Output of a DFT surrogate for materials that may not exist (not first-principles results):

ML-r²SCAN+rVV10 predicts that Ba₁₂Y₄SbAs₄Se₁₁ (Cc) has a Poisson's ratio of 0.272.
ML-r²SCAN gives NbIr (Pm3̄m) a vibrational contribution to the free energy at 200 K of -5.6 meV/atom.